Estimates for ideal, clean interfaces

Pnma CaSnO3(100) on I-42d MgGeP2(110)
functional: estimated r2SCAN+rVV10
work of separation: 1.5 J/m²

tetragonal Cu2ZnGeS4(001) on an orthorhombic La3TaO7(100) substrate
functional: estimated r2SCAN+rVV10
work of separation: 1.2 J/m²